Learned estimates of DFT results:

When the trigonal C<sub>3</sub>TiZr<sub>2</sub> (01-12) surface (No. 164) is calculated with ML-RPBE, the E<sub>ad</sub> of H using RPBE is -0.61 eV.